Estimated by a model fitted to DFT

formula  theory  work of separation [J/m²]
P6/mmm TiB2(10-12)/P213 PdGa(100)  ML-estimated r2SCAN+rVV10  2.89
Pm-3m RbGeI3(110)/P4/nmm LaCuOSe(100)  ML-estimated r2SCAN+rVV10  0.33
Pnma SrCO3(101)/Fd-3m C(110)  ML-estimated r2SCAN+rVV10  0.65
Pnma TiSi(210)/I41md NbP(001)  ML-estimated r2SCAN+rVV10  3.65